Estimates, from a fitted model

Columns: ML-estimated thermal conductivity [W/(m K)]; ML-estimated volume modulus [gigapascals]; ML-estimated formation enthalpy [eV atom⁻¹]
MgZn2Sb2, 2.04 48.4 -0.27
Bi14O20(CrO4), 1.09 59 -1.30
Zr0.93W0.07, 11.5 94 -0.04
DyAgSe2, 0.87 56 -1.36
Zr0.8Y0.2O1.926, 2.09 172 -3.81
Ag10Ni4O9, 13.9 119 -0.58
Ti2INO2, 4.14 55 -2.26
Sr0.2Ba0.8RuO3, 1.57 143 -2.07
Zn0.92Mg0.08Te, 5.4 49.4 -0.63
Br9Cs2Fe2K, 0.73 11.6 -1.33
NaCe2Ga3O8, 2.60 119 -2.85
Ta2Cu3O8, 3.61 89 -2.01
NaH0.3I0.7, 1.09 16.7 -1.09
CaAl2As2, 7.7 63 -0.82
Sr2Tm2Al4O11, 3.64 173 -3.61
Na3BiSe3, 0.67 24.1 -0.93